Output of a DFT surrogate for materials that may not exist (not simulated directly).

formula & space group & case & theory & remark & result \\
\hline
Bi2Mo3O12 & P21/c & Te on Bi's site & an ML model of the study of a defect (r2SCAN, against HSE06's band edges) & further charges may be stable & defect's formation energy in mid-gap, under the growth that favours it 0.13 eV \\
O3 Sr2 Zn1 & C2/c & Sr-on-Zn antisite, in the growth that favours it most & ML-r2SCAN with HSE06 band edges & further charges may be stable & formation energy with Fermi level in mid gap 1.94 eV \\
Hg1 P2 & Pna2₁ & Cr at the P position, in the growth that favours it most & ML-r2SCAN with HSE06 band edges & further charges may be stable & formation energy with Fermi level in mid gap 2.48 eV \\
ordered Mg₀.₂Cd₀.₈S & R3m & Na at the Cd position, in the growth that favours it most & ML-r2SCAN+rVV10 with HSE06 band edges & further charges may be stable & formation energy with Fermi level in mid gap 0.57 eV \\
ordered Hf₀.₅Zr₀.₅O₂ & P-1 & Al at an interstitial site & an ML model of the study of a defect (r2SCAN, against HSE06's band edges) & further charges may be stable & defect's formation energy in mid-gap, under the growth that favours it -0.75 eV \\
kiddcreekite Cu₆SnWS₈ & - & Sm at the Cu position, in the growth that favours it most & ML-r2SCAN with HSE06 band edges & further charges may be stable & formation energy with Fermi level in mid gap 2.45 eV \\
Ga3BP4 & I-42m & interstitial Ga, in the growth that favours it most & ML-r2SCAN with HSE06 band edges & further charges may be stable & formation energy with Fermi level in mid gap 4.06 eV \\
Li2MgHfZrN4 & R3m & O on Li's site, in the growth that favours it most & ML-r2SCAN+rVV10 with HSE06 band edges & further charges may be stable & formation energy with Fermi level in mid gap 2.73 eV \\
Pb4Zr3TiO12 & I4mm & N on O's site & an ML model of the study of a defect (r2SCAN, against HSE06's band edges) & further charges may be stable & defect's formation energy in mid-gap, under the growth that favours it 2.75 eV \\
BaHfF₆ (barium hexafluorohafnate) & Cmme & F self-interstitial, in the growth that favours it most & ML-r2SCAN with HSE06 band edges & further charges may be stable & formation energy with Fermi level in mid gap -0.68 eV \\
Bi4 Cu3 La3 & I-43d & H at an interstitial site & an ML model of the study of a defect (r2SCAN+rVV10, against HSE06's band edges) & further charges may be stable & defect's formation energy in mid-gap, under the growth that favours it 1.35 eV \\
Ag3 Nb1 Se4 & P-43m & H at an interstitial site & an ML model of the study of a defect (r2SCAN+rVV10, against HSE06's band edges) & further charges may be stable & defect's formation energy in mid-gap, under the growth that favours it 2.12 eV \\